Machine-learning estimates, not calculations

Calculations on the Pm3̄m ZrRu(100)/P6₂22 NbSi₂(101̄0) interface with ML-predicted r²SCAN+rVV10 yield an ideal work of separation (W_sep) of 5 J/m². With ML-predicted r²SCAN+rVV10, we obtain for the Fd3̄m LuIr₂(111)/Fm3̄m YH₂(110) interface an ideal work of separation (W_sep) of 2.63 J/m².